cubic Mg3N2, point defect Cu_{Mg} by an ML model of the study of a defect (r2SCAN, against HSE06's band edges, with one trapped carrier's self-interaction removed) (remark: further charges may be stable) -> formation energy of the defect with the Fermi level at mid-gap, under growth conditions that favour it 2.37 eV
ordered Hf0.5Zr0.5O2 (space group P-4m2), point defect Co_{i} by an ML model of the study of a defect (r2SCAN, against HSE06's band edges) (remark: further charges may be stable) -> formation energy of the defect with the Fermi level at mid-gap, under growth conditions that favour it 2.31 eV
Bi2Sc4O9 (space group Pbam), Eu on Bi's site, in the growth that favours it most by ML-r2SCAN with HSE06 band edges (remark: further charges may be stable) -> energy of defect formation with the Fermi level at the gap centre 0.55 eV
LaV3O9 (space group P21/m), Zr on V's site by an ML model of the study of a defect (r2SCAN, against HSE06's band edges) (remark: further charges may be stable) -> formation energy of the defect with the Fermi level at mid-gap, under growth conditions that favour it 2.51 eV